Formula	Space group	Functional	Effective electron mass in the c direction [m_e]
BiCu2PS6	Pnma	ML-r2SCAN	2.3